# Neural-network predictions

When tetragonal V5Ir4Hf in P4/mmm is calculated with ML-DFT-r2SCAN, the lowest plasma frequency ωp is 2.96 eV. We ran ML-DFT-r2SCAN on tetragonal MgZr3N4 in I4/mmm and found that its lowest plasma frequency ωp is 4.31 eV. We ran ML-DFT-r2SCAN on monoclinic Ag2MnW2Se6 in C2/m and found that its lowest plasma frequency ωp is 0.35 eV. When orthorhombic Mn5SbTe4 in Immm is calculated with ML-DFT-r2SCAN, the lowest plasma frequency ωp is 1.26 eV.